## V2PtSn2 [#127]
ML-DFT (r2SCAN) results
imaginary part of the dielectric constant due to interband transitions at 1.5 eV: 22.5

## Th3Co3Sb4 [#220]
ML-DFT (r2SCAN) results
imaginary part of the dielectric constant due to interband transitions at 1.5 eV: 13.6

## Sc4Fe3Co4Pd6 [#14]
ML-DFT (r2SCAN) results
imaginary part of the dielectric constant due to interband transitions at 1.5 eV: 28.3

## ScAuCuZn [#216]
ML-DFT (r2SCAN) results
imaginary part of the dielectric constant due to interband transitions at 1.5 eV: 12.4

## Sr12Tl6In [Im-3]
ML-DFT (r2SCAN) results
imaginary part of the dielectric constant due to interband transitions at 1.5 eV: 19.2

## Pd5Ga [#2]
ML-DFT (r2SCAN) results
imaginary part of the dielectric constant due to interband transitions at 1.5 eV: 27.4

## ZrIr4Cu2Ga [#123]
ML-DFT (r2SCAN) results
imaginary part of the dielectric constant due to interband transitions at 1.5 eV: 21.5

## Ti4GeN2O [#187]
ML-DFT (r2SCAN) results
imaginary part of the dielectric constant due to interband transitions at 1.5 eV: 25.4

## ScCuPdAg [F-43m]
ML-DFT (r2SCAN) results
imaginary part of the dielectric constant due to interband transitions at 1.5 eV: 5.91

## PdPt4InGe [#1]
ML-DFT (r2SCAN) results
imaginary part of the dielectric constant due to interband transitions at 1.5 eV: 30.6

## TbNb2Si2 [#164]
ML-DFT (r2SCAN) results
imaginary part of the dielectric constant due to interband transitions at 1.5 eV: 22.3

## La2MoAs2 [#136]
ML-DFT (r2SCAN) results
imaginary part of the dielectric constant due to interband transitions at 1.5 eV: 16.1

## SrEu5AlBi5 [#139]
ML-r2SCAN+rVV10 results
imaginary part of the dielectric constant due to interband transitions at 1.5 eV: 5.23

## La10In3GaSn3Rh4 [#115]
ML-DFT (r2SCAN) results
imaginary part of the dielectric constant due to interband transitions at 1.5 eV: 22.4

## La5Sc4Ni2SnPdRu2 [R-3m]
ML-DFT (r2SCAN) results
imaginary part of the dielectric constant due to interband transitions at 1.5 eV: 24.0

## TaFe2Sn5 [#139]
ML-DFT (r2SCAN) results
imaginary part of the dielectric constant due to interband transitions at 1.5 eV: 35.7